Read every value below as a machine-learned estimate of what the stated method would give, not as a calculation or measurement. Some random noise has been added.

For the work of separation after relaxation for the interface between Sn(100) and β-YF3-type YF3(010) containing Mg at a dose of 1.3e15 cm^-2 (remark: not checked against measurements), the estimated r2SCAN value is 0.5 J/m2.
Within estimated r2SCAN, the work of adhesion (energy per area to part the interface into relaxed surfaces, leaving the impurity where the energy is lower) for Mg(0001)/ζ-Fe2N-type Mo2C(111) with 9.2e14 atoms/cm² of F between film and substrate (remark: not checked against measurements) comes to 1.8 J/m2.
The value we adopt for the estimated r2SCAN+rVV10 interfacial work of separation of an interface holding B impurities at 9.3e14 cm⁻² between Zn(0001) and FeB-type HfSi(111) (remark: this method has passed no lab check, and failed one on pairs that react) is 1.7 J/m².
Method: estimated r2SCAN; property: relaxed separation energy per unit area; structure: an overlayer of Na(110) on C54-type TiSi2(001) with O at 5.1 atoms per nm² at the buried interface (remark: not checked against measurements); value: 1.09 J/m².
In estimated r2SCAN+rVV10, the interfacial work of separation (both surfaces relaxed, impurity retained by the one that binds it more strongly) associated with an overlayer of Cu(001) on TiSi-ended Ti5Si3(0001) (Mn5Si3 structure) with N at a dose of 5.2e14 cm^-2 at the buried interface (remark: this method has passed no lab check, and failed one on pairs that react) is 2.6 J/m2.
If you need the relaxed separation work (lower of the values for leaving the impurity on the film or on the substrate) for the Ir(111)/Ti-ended Ti2AlN(0001) (211 MAX structure) boundary decorated with S impurities at 9.3e14 cm⁻² (remark: this method has passed no lab check, and failed one on pairs that react), estimated r2SCAN+rVV10 gives 1.09 J/m2.
The estimated r2SCAN prediction for the relaxed film-substrate work of separation of V(110) bonded to Zr-ended Zr2SnC(0001) (211 MAX structure) with F at 5.1 atoms per nm² in between (remark: not checked against measurements) is 1.9 J/m2.
Our estimated r2SCAN estimate of the relaxed interfacial work of separation for an overlayer of Bi(0001) on A-type sesquioxide-type La2O3(0001) with 1.0e15 Cl atoms per square centimetre at the buried interface (remark: not checked against measurements) is 0.54 J/m2.
Property: relaxed work of separation (cost per unit area of detaching the film, with the impurity on the more favourable face); system: Bi(0001) deposited over a sheet density of 9.3e14 O atoms per cm² on Ti2N(111) (anti-rutile structure) (remark: this method has passed no lab check, and failed one on pairs that react); estimated r2SCAN+rVV10 value: 0.4 J/m².
The work of separation (relaxed, with the impurity staying on whichever surface gives the lower energy) for Os(0001) on YF3(001) (β-YF3 structure) with F at 0.43 monolayer coverage between them (remark: this method failed a lab check: a work of adhesion's change between two substrates), according to estimated r2SCAN+rVV10, is 1.11 J/m2.
[estimated r2SCAN+rVV10] The relaxed work of separation (cost per unit area of detaching the film, with the impurity on the more favourable face) for a layer of Mo(110) on a substrate of CoSi(110) (FeSi structure) with Cl at a coverage of 2/3 ML sandwiched between them (remark: this method has passed no lab check, and failed one on pairs that react) is about 0.22 J/m².
With estimated r2SCAN+rVV10, the film-substrate work of separation (including relaxation, with the impurity remaining on the surface where it is more stable) for Au(001)/ScB2(10-11) (aluminium diboride structure) with 2.9 Cl atoms per square nanometre between film and substrate (remark: this method has passed no lab check, and failed one on pairs that react) is 1.79 J/m2.
